SbTeN4 [P2/m] by ML-r2SCAN+rVV10 -> average interband ε₂ between 800 and 2500 nm 2.4